# A fitted model's guesses

ML-HSE06 run on AlYO3 [Pnma, no. 62], oxygen monovacancy (remark: further charges may be stable) finished: charge-state transition level (+/0) referenced to the VBM = 4.07 eV
ML-r2SCAN run on Fe5Si3 on F-terminated diamond(110) finished: interfacial energy per unit area (γ_int) = -2.55 J m-2
ML-r²SCAN+rVV10 run on TiY3P5 [P6_3/mcm, no. 193] (remark: without LO-TO splitting) finished: highest Γ-point phonon frequency = 391 cm^-1
ML-r²SCAN+rVV10 run on Cu(001)/Sr-terminated SrHfO3(010) interface (remark: this method failed a lab check) finished: ideal work of separation = 0.99 J m-2